Machine-learning estimates, not calculations

{"formula": "ZnSe", "sg": "F-43m", "case": "C migration by the interstitial mechanism, zinc-blende, charge +2", "xc": "ML-r2SCAN", "migration barrier [eV]": 0.83}
{"formula": "Al2O3", "sg": "R-3c", "case": "N in interstitial configuration, q = -1, corundum", "xc": "ML-predicted r2SCAN", "migration barrier [eV]": 1.77}
{"formula": "rutile TiO2", "case": "substitutional F on the O sublattice diffusing with a O vacancy with charge +1", "xc": "estimated r2SCAN", "migration barrier [eV]": 1.86}
{"formula": "GaP", "case": "vacancy-mediated C_P (V_P partner) in charge state -2, zinc-blende", "xc": "surrogate r2SCAN", "migration enthalpy [eV]": 2.68}